Machine-learning estimates, not calculations

Compound & Symmetry & System & Method & Remark & Result \\
\hline
bulk 2H-MoS2 & - & Ni at a Mo site next to the Mo vacancy & ML-estimated HSE06 & shallow levels aren't counted & energy of the -1/-2 transition below the conduction band bottom 0.76 eV \\
bixbyite In2O3 & Ia-3 & complex of Mo at an In site and interstitial H & surrogate HSE06 & - & defect-pair binding energy for Mo_In(+2) + H_i(+1) → Mo_In–H_i(+3) -0.63 eV \\
Ge-I & - & Li_Ge substitution paired with Si in place of one Ge atom & estimated HSE06 & - & binding energy for all-neutral constituents 0.12 eV \\
silicon & - & single W atom replacing Si in the first coordination shell of the Au_Si substitutional defect & estimated HSE06 & - & binding energy (positive if they attract) (between neutral defects) 2.03 eV \\
monoclinic HfO2 & - & Li at a Hf site next to an extra, interstitial H atom & ML-HSE06 & - & energy released by the reaction Li_Hf(-3) + H_i(-1) → Li_Hf–H_i(-4) -0.28 eV \\
α-Al2O3 & - & single Al interstitial adjacent to Sn substituting for Al & ML-predicted HSE06 & - & neutral-state association energy 4.31 eV \\
HfZrO4 & Pc & Ge in place of one Hf atom paired with Ti in place of one Hf atom, an ordered alloy & ML-predicted HSE06 & - & binding energy (positive if they attract) (Ge_Hf(0) + Ti_Hf(0) → Ge_Hf–Ti_Hf(0)) 0.23 eV \\
wurtzite GaN & - & interstitial Fe atom and one Mo atom in place of a host Ga atom side by side & estimated HSE06 & shallow levels aren't counted & CBM-referenced depth of ε(+1/0) 0.47 eV \\
zinc-blende InP & - & I_P-Y_In pair & ML-predicted HSE06 & - & fixed-charge binding energy (q = 0) 0.15 eV \\
zinc-blende GaAs & - & silicon replacing an arsenic atom paired with a lithium atom at an interstitial site & ML-HSE06 & - & binding energy, neutral complex from neutral partners 1.72 eV \\
4H-SiC & - & nearest-neighbor pair of a F_i interstitial and a Ru_C substitution & estimated HSE06 & - & binding energy (Fermi level at the valence band's top) 0.36 eV \\
low quartz (SiO2) & - & Cu atom at an interstitial site beside As substituting for Si & surrogate HSE06 & shallow levels aren't counted & transition level for +2/+1 relative to the VBM 2.25 eV \\
ZrO2 & P42/nmc & Fe hopping via vacancies, tetragonal, on Zr's site, paired with a vacancy of Zr, charge -5 & ML-r2SCAN & - & diffusion barrier 2.6 eV \\
BN & F-43m & Al on the B site next to a Ta atom occupying a B site & surrogate HSE06 & - & charge-conserving binding energy for Al_B(0) + Ta_B(+2) → Al_B–Ta_B(+2) 0.03 eV \\
SnO2 & P42/mnm & C on the O site paired with a O vacancy with charge -2, rutile & ML-estimated HSE06 & - & activation energy for migration 3.1 eV \\
wurtzite ZnO & - & O vacancy beside Mn replacing a Zn atom & ML-HSE06 & shallow levels aren't counted & thermodynamic +2/0 level above the valence band 1.73 eV \\